Q: What does ML-DFT (r2SCAN) give for a single Zn ↔ Fe site swap in Zn₆Fe₅ (Immm) (charge: 0)?
A: The energy to exchange two nearby atoms is 0.06 eV.

Q: What does ML-DFT (r2SCAN) give for a single Zn ↔ Mn site swap in MnZnGe (Amm2) (charge: 0)?
A: The energy to exchange two nearby atoms is 0.35 eV.

Task: estimate the ML-r2SCAN+U result for Co and Ba on each other's sites in Ba5Co5O13 (P4/m) (charge: 0).
Answer: energy to exchange two nearby atoms 3.65 eV

Q: What does ML-DFT (r2SCAN) give for V and Gd on each other's sites in Gd3VO7 (P-1) (charge: 0)?
A: The energy to exchange two nearby atoms is 2.39 eV.

Task: estimate the ML-DFT (r2SCAN) result for a single Pb ↔ Sr site swap in Sr₂PbO₄ (strontium orthoplumbate) (Pna2₁) (charge: 0).
Answer: energy to exchange two nearby atoms 1.73 eV

Q: What does ML-DFT (r2SCAN) give for a single B ↔ Sm site swap in SmB₃Te₃O₃ (P4mm) (charge: 0)?
A: The energy to exchange two nearby atoms is 5.92 eV.

Task: estimate the ML-DFT (r2SCAN) result for a single Si ↔ Mn site swap in MnSi₄ (Pnnm) (charge: 0).
Answer: energy to exchange two nearby atoms 2.89 eV

Task: estimate the ML-DFT (r2SCAN) result for Sc and La on each other's sites in La3ScRu8 (R3m) (charge: 0).
Answer: energy to exchange two nearby atoms -0.29 eV

Task: estimate the ML-DFT (r2SCAN) result for a single Ga ↔ Ir site swap in Ga₅Ir₂ (C2/c) (charge: 0).
Answer: energy to exchange two nearby atoms 1.84 eV

Q: What does ML-DFT (r2SCAN) give for Co and Fe on each other's sites in CoFeRh4Bi8 (F-43m) (charge: 0)?
A: The energy to exchange two nearby atoms is 0.08 eV.

Task: estimate the ML-DFT (r2SCAN) result for a single Cd ↔ Zn site swap in ZnCdSiSe₄ (P222) (charge: 0).
Answer: energy to exchange two nearby atoms 0.02 eV

Q: What does ML-DFT (r2SCAN) give for a single V ↔ Pt site swap in VPt₇ (Fm-3m) (charge: 0)?
A: The energy to exchange two nearby atoms is 0.43 eV.

Q: What does ML-DFT (r2SCAN) give for Zr and Ti on each other's sites in Zr2TiNbN (P4/mmm) (charge: 0)?
A: The energy to exchange two nearby atoms is 0.45 eV.

Task: estimate the ML-DFT (r2SCAN) result for In and Ge on each other's sites in Co4InGe6 (I-42m) (charge: 0).
Answer: energy to exchange two nearby atoms 0.32 eV

Task: estimate the ML-DFT (r2SCAN) result for Mg and Zr on each other's sites in Ba2Mg3Zr3V2 (P2/m) (charge: 0).
Answer: energy to exchange two nearby atoms 0.45 eV

Q: What does ML-DFT (r2SCAN) give for a single La ↔ Ga site swap in Ga₂La₄O₉ (P2₁/c) (charge: 0)?
A: The energy to exchange two nearby atoms is 2.59 eV.

Q: What does ML-DFT (r2SCAN) give for a single In ↔ Sc site swap in In₂Sc (P6₃/mmc) (charge: 0)?
A: The energy to exchange two nearby atoms is 1.77 eV.

Q: What does ML-DFT (r2SCAN) give for Al and Ga on each other's sites in Tm3Ga6Al2 (Im-3m) (charge: 0)?
A: The energy to exchange two nearby atoms is 0.23 eV.

Q: What does ML-DFT (r2SCAN) give for a single Y ↔ Si site swap in Ga₃V₅Y₅Si₃ (I4/mmm) (charge: 0)?
A: The energy to exchange two nearby atoms is 3.37 eV.

Task: estimate the ML-DFT (r2SCAN) result for a single P ↔ Ca site swap in CaP₂O₆ (calcium metaphosphate) (P-31m) (charge: 0).
Answer: energy to exchange two nearby atoms 8.56 eV

Q: What does ML-DFT (r2SCAN) give for Ga and La on each other's sites in LaGaO3 (C2/c) (charge: 0)?
A: The energy to exchange two nearby atoms is 3.65 eV.

Task: estimate the ML-DFT (r2SCAN) result for Sc and In on each other's sites in Sc3InN (Pm-3m) (charge: 0).
Answer: energy to exchange two nearby atoms 5.39 eV

Q: What does ML-DFT (r2SCAN) give for Pd and La on each other's sites in La2Pd3 (Cmcm) (charge: 0)?
A: The energy to exchange two nearby atoms is 2.97 eV.

Q: What does ML-DFT (r2SCAN) give for Ca and Pd on each other's sites in BaCa3Mg10SbPd2 (P-62m) (charge: 0)?
A: The energy to exchange two nearby atoms is 1.59 eV.

Q: What does ML-DFT (r2SCAN) give for Ag and Hg on each other's sites in Ag2HgSiS4 (Pc) (charge: 0)?
A: The energy to exchange two nearby atoms is 0.24 eV.

Q: What does ML-DFT (r2SCAN) give for Bi and Cs on each other's sites in Cs2Bi2O5 (Imma) (charge: 0)?
A: The energy to exchange two nearby atoms is 1.82 eV.

Q: What does ML-DFT (r2SCAN) give for a single C ↔ H site swap in C₁₄H₂₆N₄ (P-1) (charge: 0)?
A: The energy to exchange two nearby atoms is 0.85 eV.

Task: estimate the ML-DFT (r2SCAN) result for Pt and La on each other's sites in La3YInPt9 (Pm-3m) (charge: 0).
Answer: energy to exchange two nearby atoms 3.66 eV

Q: What does ML-DFT (r2SCAN) give for a single Tc ↔ Zn site swap in Pd₃Tc₄CuZnTi₃ (P2₁/c) (charge: 0)?
A: The energy to exchange two nearby atoms is 0.27 eV.

Q: What does ML-DFT (r2SCAN) give for a single Ti ↔ Sc site swap in Ga₃Ti₂Sc₃ (P6₃/mcm) (charge: 0)?
A: The energy to exchange two nearby atoms is 0.79 eV.

Task: estimate the ML-r2SCAN+rVV10 result for a single Zn ↔ Si site swap in Zn₂GeSiN₄ (P2₁) (charge: 0).
Answer: energy to exchange two nearby atoms 2.55 eV

Q: What does ML-DFT (r2SCAN) give for a single P ↔ Pd site swap in PdP₂ (palladium diphosphide) (Pa-3) (charge: 0)?
A: The energy to exchange two nearby atoms is 3.16 eV.